Estimates from a network trained on simulations for known or invented materials.

Q: What does ML-r2SCAN with HSE06's shift give for amorphous In47Sn23Ge22W8 oxide (remark: a learned potential made the glass; this method failed a lab check)?
A: The estimated Tauc gap is 2.97 eV.